{"compound": "rhombohedral GeTe(112̄0)/β-PbF₂(110) heterostructure, lattice match 2", "method": "ML-r2SCAN+rVV10 with HSE06 band edges", "barrier height for holes going from the film to the substrate [eV]": 3.4}
{"compound": "cubic AlP(110)/trigonal Te(101̄0) heterostructure", "method": "ML-r2SCAN+rVV10 with HSE06 band edges", "barrier height for holes going from the film to the substrate [eV]": -1.3}
{"compound": "Pnma YCrO3(100) on F-43m LiZnP(110)", "method": "ML-r2SCAN+rVV10 with HSE06 band edges", "barrier height for holes going from the film to the substrate [eV]": -2.2}
{"compound": "cubic CaF₂(111)/tetragonal BaTiO₃(210) heterostructure", "method": "ML-r2SCAN+rVV10 with HSE06 band edges", "barrier height for holes going from the film to the substrate [eV]": -3.5}
{"compound": "F-43m SiGe(110) on Fm-3m PbS(110), fit 3", "method": "ML-r2SCAN+rVV10 with HSE06 band edges", "barrier height for holes going from the film to the substrate [eV]": 0.6}
{"compound": "R-3m LiRhO2(10-14) on P63mc ZnS(10-10) [4H polytype]", "method": "ML-r2SCAN+rVV10 with HSE06 band edges", "barrier height for holes going from the film to the substrate [eV]": 0.3}
{"compound": "tetragonal KAlF₄(001)/tetragonal AgIn₅Se₈(001) heterostructure", "method": "ML-r2SCAN+rVV10 with HSE06 band edges", "barrier height for holes going from the film to the substrate [eV]": -2.9}
{"compound": "cubic Si(110)/hexagonal LaSeF(101̄0) heterostructure", "method": "ML-r2SCAN+rVV10 with HSE06 band edges", "barrier height for holes going from the film to the substrate [eV]": 1.3}
{"compound": "orthorhombic SiSe₂(110)/rhombohedral YOF(0001) heterostructure", "method": "ML-r2SCAN+rVV10 with HSE06 band edges", "barrier height for holes going from the film to the substrate [eV]": 1.1}
{"compound": "Fm-3m Na2O(110) on I-42d CuInSe2(110)", "method": "ML-r2SCAN+rVV10 with HSE06 band edges", "barrier height for holes going from the film to the substrate [eV]": -1.9}
{"compound": "cubic ZrO₂(110)/cubic AlP(110) heterostructure", "method": "ML-r2SCAN+rVV10 with HSE06 band edges", "barrier height for holes going from the film to the substrate [eV]": -2.9}
{"compound": "tetragonal SrAu₂O₄(110)/orthorhombic Y₃TaO₇(110) heterostructure", "method": "ML-r2SCAN+rVV10 with HSE06 band edges", "barrier height for holes going from the film to the substrate [eV]": 0.3}
{"compound": "orthorhombic YF₃(010)/α-CdP₂(100) heterostructure", "method": "ML-r2SCAN+rVV10 with HSE06 band edges", "barrier height for holes going from the film to the substrate [eV]": -5.9}
{"compound": "cubic NaBr(100)/monoclinic BiO₂(111̄) heterostructure", "method": "ML-r2SCAN+rVV10 with HSE06 band edges", "barrier height for holes going from the film to the substrate [eV]": 0.5}
{"compound": "Pnma CaZrO3(100) on R3c DyFeO3(11-20)", "method": "ML-r2SCAN+rVV10 with HSE06 band edges", "remark": "4f levels left out", "barrier height for holes going from the film to the substrate [eV]": -1.0}
{"compound": "orthorhombic Sn₂S₃(101)/monoclinic ZrTe₃(001) heterostructure", "method": "ML-r2SCAN+rVV10 with HSE06 band edges", "barrier height for holes going from the film to the substrate [eV]": 0.0}